Estimates, from a fitted model

For each compound: ML-estimated fundamental band gap [eV]; ML-estimated volume per atom [Å³]
Zn₁.₇Cd₁.₃P₂: 1.02, 19.85
Sr₁.₃₁La₀.₆₉FeSbO₆: 1.98, 12.96
Pr₀.₇La₀.₃AsO₄: 5.16, 13.36
RbGe₀.₉Sr₀.₁F₃: 5.06, 19.48
Li₁.₈Ag₀.₂Se: 3.11, 18.34
Tl0.9In0.98Sn0.02Se2: 1.40, 27.9
Cs₂FeAgCl₆: 1.91, 27.4
Ba₂Mg₂CdSe₂O₂: 2.83, 21.6